Surrogate-model predictions

Crystal, System, Functional, Pairing energy for (Li_{Hf}–W_{Hf})⁻⁴ from Li_{Hf}⁻³ + W_{Hf}⁻¹ (positive means attraction) [eV]
baddeleyite-type HfO₂, Li–W complex (LiHf–WHf), surrogate hybrid DFT (HSE06), -0.54